A fitted model's guesses for possibly hypothetical materials (not calculations):

When a dilute Ag impurity in Ga (space group P6$_{3}$/mmc) is calculated with ML-DFT (r2SCAN), the enthalpy of solution from the pure element is 0.40 eV.